{"compound": "monolayer MoS2 on RuO2(110)", "method": "ML-r2SCAN+rVV10", "ideal work of separation (unrelaxed) [J/m²]": 0.4}
{"compound": "monolayer SnSe on 1T-TaSe2", "method": "ML-r2SCAN+rVV10", "ideal work of separation (unrelaxed) [J/m²]": 0.4}
{"compound": "Ta(111)/monolayer arsenene contact", "method": "ML-r2SCAN+rVV10", "ideal work of separation (unrelaxed) [J/m²]": 5.8}
{"compound": "NiSi2(111)/monolayer Sb2Te3 contact", "method": "ML-r2SCAN+rVV10", "ideal work of separation (unrelaxed) [J/m²]": 0.6}